Ca2Ru(1 1 1) slab in No. 225 by ML-r2SCAN+rVV10 → surface energy γ 0.59 J m⁻²
TiIr4Sn6 in I-42m, (102) surface by ML-r2SCAN → surface energy γ 1.16 J m⁻²